formula  method  remark  Young modulus [GPa]
amorphous As61Ga22Sn17 oxide  ML-r²SCAN+rVV10  a learned potential made the glass  61
amorphous Si0.64Al0.36O1.324N0.331  ML-r²SCAN+rVV10  a learned potential made the glass  120
amorphous Ge25In20S55  ML-r²SCAN+rVV10  a learned potential made the glass  36.9
amorphous W42Ni34B24  ML-DFT-r2SCAN  a learned potential made the glass; the modulus is about 15% above a fully relaxed glass's  226
amorphous 49SiO2–29HfO2–22SrO (mol%)  ML-r²SCAN+rVV10  a learned potential made the glass  78
amorphous Zr78H15P7  ML-DFT-r2SCAN  a learned potential made the glass; the modulus is about 15% above a fully relaxed glass's  84
amorphous B47Cu34Ta19  ML-DFT-r2SCAN  a learned potential made the glass; the modulus is about 15% above a fully relaxed glass's  190
amorphous Si72Ti17La11 oxide  ML-r²SCAN+rVV10  a learned potential made the glass  65
amorphous 47.1Al2O3–52.9HfO2 (mol%)  ML-r²SCAN+rVV10  a learned potential made the glass  156
amorphous C47P30B18Zr5 oxide  ML-r²SCAN+rVV10  a learned potential made the glass  47.1
amorphous Al58N17O21H4 (2.965 g/cm3)  ML-r²SCAN+rVV10  a learned potential made the glass  270
amorphous Ge53In15Se32  ML-r²SCAN+rVV10  a learned potential made the glass  50.7